1. MnSnS3 (space group R3c), Pm on Mn's site, in the growth that favours it most: ML-r²SCAN with HSE06 band edges (remark: further charges may be stable) ΔE_f(q = +1) with the Fermi energy at the VBM 0.51 eV
2. Zr4As2O11 (space group P-1, triclinic), arsenic vacancy, in the growth regime where the defect forms most readily: ML-r²SCAN with HSE06 band edges (remark: further charges may be stable) ΔE_f(q = +1) with the Fermi energy at the VBM 2.31 eV
3. ordered ZnSnAs0.5P1.5 (space group C2, monoclinic), aluminum dopant on a zinc site, in the growth regime where the defect forms most readily: ML-r²SCAN with HSE06 band edges (remark: further charges may be stable) ΔE_f(q = +1) with the Fermi energy at the VBM -0.40 eV
4. ZnAlAsTe (space group R3m, rhombohedral), tellurium-on-arsenic antisite defect, in the growth regime where the defect forms most readily: ML-r²SCAN with HSE06 band edges (remark: further charges may be stable) ΔE_f(q = +1) with the Fermi energy at the VBM -0.70 eV
5. Rb15Ag15Sb4As6 (space group C2/m), interstitial As, in the growth that favours it most: ML-r²SCAN+rVV10 with HSE06 band edges (remark: further charges may be stable) ΔE_f(q = +1) with the Fermi energy at the VBM 0.97 eV
6. Mg2Ca2TeS3 (space group C2), Te on S's site, in the growth that favours it most: ML-r²SCAN+rVV10 with HSE06 band edges (remark: further charges may be stable) ΔE_f(q = +1) with the Fermi energy at the VBM -0.10 eV
7. GeS (germanium monosulfide) (space group Pnma, orthorhombic), chlorine dopant on a sulfur site, in the growth regime where the defect forms most readily: ML-r²SCAN+rVV10 with HSE06 band edges (remark: further charges may be stable) ΔE_f(q = +1) with the Fermi energy at the VBM 0.06 eV
8. Ga4ZrO8 (space group C2/m, monoclinic), fluorine dopant on an oxygen site, in the growth regime where the defect forms most readily: ML-r²SCAN with HSE06 band edges (remark: further charges may be stable) ΔE_f(q = +1) with the Fermi energy at the VBM -3.02 eV
9. CuAl3O5 (space group C2/m, monoclinic), interstitial hydrogen, in the growth regime where the defect forms most readily: ML-r²SCAN with HSE06 band edges (remark: further charges may be stable) ΔE_f(q = +1) with the Fermi energy at the VBM 0.22 eV
10. La6MoO12 (space group R-3), Mo vacancy, in the growth that favours it most: ML-r²SCAN with HSE06 band edges (remark: further charges may be stable) ΔE_f(q = +1) with the Fermi energy at the VBM 5.66 eV
11. SrMg2Sb2 (space group P-3m1, trigonal), tin dopant on an antimony site, in the growth regime where the defect forms most readily: ML-r²SCAN+rVV10 with HSE06 band edges (remark: further charges may be stable) ΔE_f(q = +1) with the Fermi energy at the VBM 1.02 eV
12. AgScP2Se6 (space group P-31c, trigonal), astatine dopant on a selenium site, in the growth regime where the defect forms most readily: ML-r²SCAN+rVV10 with HSE06 band edges (remark: further charges may be stable) ΔE_f(q = +1) with the Fermi energy at the VBM 0.70 eV
13. BaBi2Nb2O9 (barium bismuth niobate) (space group Cmc21, orthorhombic), niobium vacancy, in the growth regime where the defect forms most readily: ML-r²SCAN with HSE06 band edges (remark: further charges may be stable) ΔE_f(q = +1) with the Fermi energy at the VBM 3.74 eV
14. Zn3BeSe4 (space group I-42m, tetragonal), vanadium dopant on a beryllium site, in the growth regime where the defect forms most readily: ML-r²SCAN with HSE06 band edges (remark: further charges may be stable) ΔE_f(q = +1) with the Fermi energy at the VBM -0.34 eV
15. MnHf3S8 (space group R-3m), N on S's site, in the growth that favours it most: ML-r²SCAN+rVV10 with HSE06 band edges (remark: further charges may be stable) ΔE_f(q = +1) with the Fermi energy at the VBM 2.36 eV
16. Al2Se3 (space group Cc), Si on Al's site, in the growth that favours it most: ML-r²SCAN with HSE06 band edges (remark: further charges may be stable) ΔE_f(q = +1) with the Fermi energy at the VBM -0.42 eV
17. Ag4P2S7 (space group C2/c), As on S's site, in the growth that favours it most: ML-r²SCAN with HSE06 band edges (remark: further charges may be stable) ΔE_f(q = +1) with the Fermi energy at the VBM 1.12 eV
18. ordered GaSb0.25As0.75 (space group P-43m, cubic), sulfur dopant on an arsenic site, in the growth regime where the defect forms most readily: ML-r²SCAN+rVV10 with HSE06 band edges (remark: further charges may be stable) ΔE_f(q = +1) with the Fermi energy at the VBM 0.34 eV
19. ordered Ga0.75Al0.25P (space group P-43m, cubic), iron dopant on a gallium site, in the growth regime where the defect forms most readily: ML-r²SCAN with HSE06 band edges (remark: further charges may be stable) ΔE_f(q = +1) with the Fermi energy at the VBM 1.69 eV
20. As2Te2O (space group C2/m, monoclinic), chlorine dopant on an oxygen site, in the growth regime where the defect forms most readily: ML-r²SCAN+rVV10 with HSE06 band edges (remark: further charges may be stable) ΔE_f(q = +1) with the Fermi energy at the VBM 0.75 eV
21. CaAl2S4 (calcium thioaluminate) (space group Pnma, orthorhombic), native sulfur interstitial, in the growth regime where the defect forms most readily: ML-r²SCAN with HSE06 band edges (remark: further charges may be stable) ΔE_f(q = +1) with the Fermi energy at the VBM 0.47 eV
22. AgAlCl4 (space group P-42c), Cl vacancy, in the growth that favours it most: ML-r²SCAN with HSE06 band edges (remark: further charges may be stable) ΔE_f(q = +1) with the Fermi energy at the VBM -0.29 eV
23. C4H20N18O2 (space group P-1), interstitial O, in the growth that favours it most: ML-r²SCAN with HSE06 band edges (remark: further charges may be stable) ΔE_f(q = +1) with the Fermi energy at the VBM 1.08 eV
24. Ba6SeS5 (space group C2/m, monoclinic), native sulfur interstitial, in the growth regime where the defect forms most readily: ML-r²SCAN+rVV10 with HSE06 band edges (remark: further charges may be stable) ΔE_f(q = +1) with the Fermi energy at the VBM 0.92 eV